Machine-learning estimates, not calculations

Formula; Space group; Case; Method; Remark; Result
cubic CaF2; -; complex of phosphorus incorporated on the fluorine sublattice and a native fluorine interstitial; estimated HSE; shallow levels aren't counted; transition level below conduction band (+1/0) 4.99 eV
4H-SiC; P63mc; complex of beryllium at an interstitial site and hydrogen at an interstitial site; ML-estimated HSE; shallow levels aren't counted; transition level below conduction band (+1/-1) 0.29 eV
MgO; -; complex of potassium incorporated on the magnesium sublattice and lutetium incorporated on the magnesium sublattice; ML-estimated HSE; shallow levels aren't counted; transition level below conduction band (+1/0) 6.12 eV
wurtzite ZnO; P63mc; Ag on Zn's site next to Cu on Zn's site; ML-predicted HSE; shallow levels aren't counted; transition level below conduction band (+1/0) 2.26 eV
AlN; -; complex of yttrium incorporated on the aluminum sublattice and cobalt at an interstitial site; ML-estimated HSE; shallow levels aren't counted; transition level below conduction band (+1/0) 1.21 eV
alpha-quartz SiO2; -; complex of chromium at an interstitial site and iron at an interstitial site; surrogate HSE; shallow levels aren't counted; transition level below conduction band (+3/+2) 6.41 eV
A-La2O3; -; complex of calcium incorporated on the lanthanum sublattice and a native oxygen interstitial; ML-HSE; shallow levels aren't counted; transition level below conduction band (-1/-3) 2.95 eV
m-HfO2; -; complex of aluminum incorporated on the hafnium sublattice and chromium at an interstitial site; surrogate HSE; shallow levels aren't counted; transition level below conduction band (+2/+1) 3.17 eV
α-Al2O3; R-3c; complex of chlorine incorporated on the oxygen sublattice and niobium incorporated on the aluminum sublattice; estimated HSE; shallow levels aren't counted; transition level below conduction band (0/-1) 1.08 eV
Ge; -; complex of substitutional boron and substitutional copper; surrogate HSE; shallow levels aren't counted; transition level below conduction band (0/-1) 0.69 eV
2H-MoS2; P63/mmc; complex of boron incorporated on the molybdenum sublattice and magnesium incorporated on the molybdenum sublattice; ML-HSE; shallow levels aren't counted; transition level below conduction band (-1/-2) 0.76 eV
Cu2O; Pn-3m; complex of fluorine incorporated on the oxygen sublattice and yttrium incorporated on the copper sublattice; ML-predicted HSE; shallow levels aren't counted; transition level below conduction band (+1/0) 0.22 eV